Surrogate-model predictions for known or invented materials (not simulated directly):

Formula, Theory, Remark, Electron barrier height [eV]
TaPd3 on SiGe(001), ML-r2SCAN with HSE06 band edges, this method failed a lab check, 0.70
interface between TiSb and c-BN(001), ML-r2SCAN with HSE06 band edges, this method failed a lab check, 2.97
interface between TiCu2Al and InGaP2(001), ML-r2SCAN with HSE06 band edges, this method failed a lab check, 0.64
interface between NbGa3 and BP(110), ML-r2SCAN with HSE06 band edges, this method failed a lab check, 1.30
interface between ZrB12 and CdSe(10-10), ML-r2SCAN with HSE06 band edges, this method failed a lab check, -0.26
interface between TaNi2Ga and GaAs(001), ML-r2SCAN with HSE06 band edges, this method failed a lab check, 0.60
"interface between ScRh3 and Si(001), with segregated Ge", ML-r2SCAN with HSE06 band edges, this method failed a lab check, 0.53
TiP on Si(110), ML-r2SCAN with HSE06 band edges, this method failed a lab check, 0.40
interface between Sc3In and GaN(0001), ML-r2SCAN with HSE06 band edges, this method failed a lab check, 0.94
interface between YAg and diamond(111), ML-r2SCAN with HSE06 band edges, this method failed a lab check, 4.18
VPd2 on Ge(001), ML-r2SCAN with HSE06 band edges, this method failed a lab check, 0.63
interface between Mo2B and c-BN(001), ML-r2SCAN with HSE06 band edges, this method failed a lab check, 3.15
LaGe on ZnO(10-10), ML-r2SCAN with HSE06 band edges, this method failed a lab check, -0.35
CoSi on ZnO(0001), ML-r2SCAN with HSE06 band edges, this method failed a lab check, -0.65
interface between Hf5Si3 and diamond(001), ML-r2SCAN with HSE06 band edges, this method failed a lab check, 3.96
interface between TaPt2 and CdSe(10-10), ML-r2SCAN with HSE06 band edges, this method failed a lab check, -0.04
interface between TaIr and BP(001), ML-r2SCAN with HSE06 band edges, this method failed a lab check, 1.16
Zr5Te4 on diamond(001), ML-r2SCAN with HSE06 band edges, this method failed a lab check, 3.93
interface between VNi2 and F-terminated diamond(110), ML-r2SCAN with HSE06 band edges, this method failed a lab check, 0.99
interface between La3In and GaN(000-1), ML-r2SCAN with HSE06 band edges, this method failed a lab check, 0.73
Sc2Pt on Si(001), ML-r2SCAN with HSE06 band edges, this method failed a lab check, 0.15
interface between La3Sn7 and O-terminated diamond(001), ML-r2SCAN with HSE06 band edges, this method failed a lab check, 3.96
PdGa5 on c-BN(001), ML-r2SCAN with HSE06 band edges, this method failed a lab check, 3.22
interface between Pt3Si and 3C-SiC(001), ML-r2SCAN with HSE06 band edges, this method failed a lab check, 0.64